According to ML-DD-RSH-CAM, an O vacancy in Lu4Hf3O12 in P-1 (remark: further charges may be stable) has a (+1/0) thermodynamic transition level above the valence band edge of 5.14 eV.
According to ML-r2SCAN with HSE06 band edges, LaIr2 on diamond(111) (remark: this method failed a lab check) has an electron injection barrier of 4.04 eV.
At the ML-r2SCAN level, the (102) facet of MgGeAsP in I2_12_12_1 shows a valence band maximum below the vacuum level of 5.40 eV.
According to ML-r2SCAN, Be4SbO7 in F-43m has a predicted band gap of 0.00 eV.
According to ML-r2SCAN+rVV10, ScO2 in C2/m has an electron effective mass of 1.62 m0.
According to ML-r2SCAN+rVV10, YScSb6S12 in P21 has an E_f of -0.79 eV per atom.
At the ML-r2SCAN level, a neutral O vacancy in FGa3Ru4(BO3)8 in R-3 (in the oxygen-rich limit) shows a formation enthalpy of 4.56 eV.
According to ML-r2SCAN, Ba3MnIr3O14 in Cm has a bulk elastic modulus of 94 GPa.
At the ML-r2SCAN+rVV10 with HSE06 band edges level, a MgSe2(110) [Pa-3]/Zn2SnO4(010) [Imma] [spinel (110)] stack shows a hole barrier from MgSe2 into Zn2SnO4 of 1.65 eV.
At the ML-r2SCAN level, a-(Ga2O3)0.72(In2O3)0.15(SiO2)0.131 (remark: a learned potential made the glass) shows a zero-frequency dielectric constant of 11.4.
According to ML-r2SCAN+rVV10, Rb2KCl3 in Cmcm has an effective mass of holes of 5.1 m0.
According to ML-r2SCAN, K3Ce4U2BiS13 in Pc has an ion-clamped dielectric constant (r²SCAN) of 6.50.
At the ML-r2SCAN with hybrid band edges level, a-Tm0.9Hf0.1O1.55 on an InGaAs2 substrate (remark: a learned potential made the glass; this method failed a lab check; 4f levels left out) shows a conduction band offset (Tm0.9Hf0.1O1.55 relative to InGaAs2) of 2.67 eV.
At the ML-r2SCAN level, SrY3VN4 in Cm shows an effective mass of holes of 1.51 m0.
According to ML-r2SCAN, Ba2RhCu in P6_3/mmc has a resistivity ρ at 300 K of 32.9 μΩ·cm.
At the ML-r2SCAN+rVV10 level, AgSbTe3 in C2/m shows a modulus of rigidity (G) of 11.3 GPa.
According to ML-r2SCAN, BaYTiAlO6 in Pc has a static k value of 31.9.
According to ML-r2SCAN, the (010) surface of Na2MgS2 in Ibam has a valence band maximum below the vacuum level of 5.01 eV.
According to ML-HSE06, Ag3CuO2 in R-3m has a predicted band gap of 1.61 eV.
At the ML-r2SCAN level, Ca2RuH6 in Fm-3m (300 K) shows a phonon thermal conductivity of the isotopically pure crystal of 19.8 W/(m·K).
According to ML-RPBE, the (001) facet of As3Al2Ge4 in C2 has a DFT (RPBE) adsorption energy for H* of -0.25 eV.
According to ML-r2SCAN, Co3Rh on amorphous HfO2 with 4.5 O/nm² between them (remark: a learned potential made the glass; this method failed a lab check) has an effective work function (EWF) of 5.10 eV.
According to ML-r2SCAN+rVV10, La(001) on NiSi(210) (MnP structure) (remark: this method failed a lab check) has an interfacial work of separation of 3.10 J/m².
At the ML-r2SCAN level, the (001) facet of C4H15N5O5S in P-1 (from the bulk band edges) shows a valence band maximum below the vacuum level of 6.14 eV.
According to ML-r2SCAN, W4CoNi4Fe3 in Aem2 has a predicted band gap of 0.00 eV.
At the ML-r2SCAN+rVV10 level, a neutral O vacancy in C7H11NO7 in P2_1 (in the oxygen-rich limit) shows a formation enthalpy of 2.68 eV.
According to ML-HSE06, the (111) facet of Mg2CdAs2 in Ibca (from the bulk band edges) has a valence band maximum below the vacuum level of 4.45 eV.
According to ML-HSE06 + SOC, the In0.75Ga0.25P–Si0.03125Ge0.96875 heterointerface on a (001) GaAs substrate (remark: this method failed a lab check) has a hole barrier from In0.75Ga0.25P into Si0.03125Ge0.96875 of -0.87 eV.
According to ML-r2SCAN with HSE06 band edges, Ni on Ge's site in CaGe2O5 in P-1 (remark: further charges may be stable) has a (+1/0) thermodynamic transition level above the valence band edge of 0.88 eV.
According to ML-r2SCAN, La3MoO6 in P1 has an isotropic average of the lattice thermal conductivity tensor at 300 K without isotopic disorder (phonon Boltzmann equation, r2SCAN meta-GGA) of 4.9 W/(m·K).
According to ML-PBEsol, BaY2Sn2Se in Pmmn has a resistivity ρ at 300 K of 55 μΩ·cm.
According to ML-r2SCAN, Cs2Rb5AgBr4F23 in I-4 has an effective mass of holes of 27.7 m0.